# Neural-network predictions (not calculations)

[ML-r2SCAN+rVV10 with HSE06 band edges] MgSe(100) (Fm-3m) on a MgAs4(103) (P4_12_12) substrate, fit 3: VBM of the film relative to the substrate = -1.0 eV
[ML-r²SCAN] AlN(10-10)–VPd2 interface: interfacial energy γ = 2.2 J m⁻²
[ML-r²SCAN] K3La(BO3)2 in Pnnm, no. 58 (remark: without LO-TO splitting): highest Γ-point phonon frequency = 1323 cm^-1
[ML-r²SCAN] BeSc2Se4 in Fd-3m, no. 227: static dielectric constant = 16